Task: estimate the ML-DFT (r2SCAN) result for CaNi3Sn2 [Cmmm].
Answer: optical absorption per unit volume of a small spherical particle in water between 400 and 700 nm 22.6 μm²/μm³

Task: estimate the ML-DFT (r2SCAN) result for Ba3Pt5As [Imma].
Answer: optical absorption per unit volume of a small spherical particle in water between 400 and 700 nm 16.7 μm²/μm³

Q: What does ML-DFT (r2SCAN) give for Dy2AuAl3 [Fmmm]?
A: The optical absorption per unit volume of a small spherical particle in water between 400 and 700 nm is 18.4 μm²/μm³.

Q: What does ML-DFT (r2SCAN) give for Rh3Zn2Ga [Cmmm]?
A: The optical absorption per unit volume of a small spherical particle in water between 400 and 700 nm is 18.0 μm²/μm³.

Task: estimate the ML-DFT (r2SCAN) result for La16Al8Ni7Ge [R-3m].
Answer: optical absorption per unit volume of a small spherical particle in water between 400 and 700 nm 14.9 μm²/μm³

Q: What does ML-DFT (r2SCAN) give for MgRu [P4/mmm]?
A: The optical absorption per unit volume of a small spherical particle in water between 400 and 700 nm is 16.1 μm²/μm³.

Q: What does ML-DFT (r2SCAN) give for Ba3Au4Ge4 [Immm]?
A: The optical absorption per unit volume of a small spherical particle in water between 400 and 700 nm is 23.7 μm²/μm³.

Task: estimate the ML-DFT (r2SCAN) result for Sc6Cu5Bi [Immm].
Answer: optical absorption per unit volume of a small spherical particle in water between 400 and 700 nm 18.6 μm²/μm³

Q: What does ML-DFT (r2SCAN) give for Sr17Zr21Al7Ge30Pt2 [R3m]?
A: The optical absorption per unit volume of a small spherical particle in water between 400 and 700 nm is 13.5 μm²/μm³.

Q: What does ML-DFT (r2SCAN) give for YTiCrB6 [Cmmm]?
A: The optical absorption per unit volume of a small spherical particle in water between 400 and 700 nm is 12.2 μm²/μm³.

Task: estimate the ML-DFT (r2SCAN) result for Sr2NiRhGa4 [Amm2].
Answer: optical absorption per unit volume of a small spherical particle in water between 400 and 700 nm 26.4 μm²/μm³

Task: estimate the ML-DFT (r2SCAN) result for Pd8GeP2 [C2/m].
Answer: optical absorption per unit volume of a small spherical particle in water between 400 and 700 nm 18.1 μm²/μm³

Q: What does ML-DFT (r2SCAN) give for Sr2VSi3Ni5 [P4/mbm]?
A: The optical absorption per unit volume of a small spherical particle in water between 400 and 700 nm is 20.8 μm²/μm³.

Task: estimate the ML-DFT (r2SCAN) result for BaCaLa2Mg2Ag3 [P-4].
Answer: optical absorption per unit volume of a small spherical particle in water between 400 and 700 nm 32.8 μm²/μm³

Q: What does ML-DFT (r2SCAN) give for Ti6PdGe [Cmmm]?
A: The optical absorption per unit volume of a small spherical particle in water between 400 and 700 nm is 14.6 μm²/μm³.

Task: estimate the ML-DFT (r2SCAN) result for Zr6Ni6Ge6Pt2Au3 [P-62m].
Answer: optical absorption per unit volume of a small spherical particle in water between 400 and 700 nm 10.8 μm²/μm³

Q: What does ML-r2SCAN+rVV10 give for Nb2InS5 [Cmcm]?
A: The optical absorption per unit volume of a small spherical particle in water between 400 and 700 nm is 10.2 μm²/μm³.

Q: What does ML-DFT (r2SCAN) give for Sc8Te3 [C2/m]?
A: The optical absorption per unit volume of a small spherical particle in water between 400 and 700 nm is 19.5 μm²/μm³.

Task: estimate the ML-DFT (r2SCAN) result for Zr5In3S [P63/mcm].
Answer: optical absorption per unit volume of a small spherical particle in water between 400 and 700 nm 15.7 μm²/μm³

Q: What does ML-DFT (r2SCAN) give for La3Pt3Ga8 [Immm]?
A: The optical absorption per unit volume of a small spherical particle in water between 400 and 700 nm is 12.9 μm²/μm³.

Q: What does ML-DFT (r2SCAN) give for MoPt6Zn2 [C2/m]?
A: The optical absorption per unit volume of a small spherical particle in water between 400 and 700 nm is 9.7 μm²/μm³.

Q: What does ML-DFT (r2SCAN) give for Sr2AcZn3Sb3Pd4 [Cm]?
A: The optical absorption per unit volume of a small spherical particle in water between 400 and 700 nm is 16.0 μm²/μm³.

Task: estimate the ML-r2SCAN+rVV10 result for RbIrZn2As2 [P-3m1].
Answer: optical absorption per unit volume of a small spherical particle in water between 400 and 700 nm 14.0 μm²/μm³

Q: What does ML-DFT (r2SCAN) give for BaBeAs2 [I4/mmm]?
A: The optical absorption per unit volume of a small spherical particle in water between 400 and 700 nm is 14.9 μm²/μm³.